Estimates from a network trained on simulations for possibly hypothetical materials (not first-principles results)

Q: What does ML-r²SCAN give for Li2TlPSe4 (I-42m)?
A: The effective mass of electrons in the (001) plane is 0.50 m0.

Q: What does ML-r²SCAN give for CaCu6Si4 (P-6m2)?
A: The net magnetization is 0.000 μB/atom.

Q: What does ML-r²SCAN give for Ca8Al6Zn3Pt2Au (Amm2)?
A: The Poisson's ratio is 0.272.

Task: estimate the ML-r²SCAN result for HfTi2Al2 (P4/mbm).
Answer: imaginary part of the dielectric constant due to interband transitions at 0.75 eV 35.9

Task: estimate the ML-r²SCAN+rVV10 result for C14H12CuN4I4 (P2_1/c).
Answer: paramagnetic Curie–Weiss temperature -8 K

Task: estimate the ML-r²SCAN result for Th2V2Ge3 (Cmcm).
Answer: AU 0.183

Task: estimate the ML-r²SCAN result for In2Ga2Ge (P4/mbm).
Answer: abs. cross section per particle volume (small sphere in water, 400–700 nm) 4.46 μm²/μm³

Task: estimate the ML-r²SCAN+rVV10 and r²SCAN result for In7Se10 (R32).
Answer: magnitude of the hydrostatic piezoelectric coefficient dh 0.32 pC/N

Q: What does ML-r²SCAN+rVV10 give for C12H6Br2Li2CrN8 (C2/c)?
A: The volume is 13.0 Å³/atom.

Task: estimate the ML-r²SCAN+rVV10 result for Pd(111) on Al-ended Nb2AlC(0001) (211 MAX structure) (remark: this method failed a lab check).
Answer: interfacial work of adhesion (bounded above by 2γ of the metal) 3.80 J m-2

Q: What does ML-r²SCAN give for Mg3Cu2Ag6Rh (Pmm2)?
A: The elastic stiffness C12 is 79 GPa.

Q: What does ML-HSE give for CsBi(NH2)4 (C2/c)?
A: The predicted smallest direct gap is 2.92 eV.